Approximate values from a learned model for real and hypothetical materials (not first-principles results)

BaZn2O3 (space group Immm), Al incorporated on the Zn sublattice by ML-r2SCAN with HSE06 band edges (remark: further charges may be stable) -> transition level above valence band (+1/0) 3.15 eV
amorphous SiO2/HfO2 with a mixed-oxide dipole layer (75% Nb, 25% V) by ML-DFT (r2SCAN) (remark: a learned potential made the glass; this method failed a lab check; the HfO2 is largely crystalline) -> threshold shift -0.276 V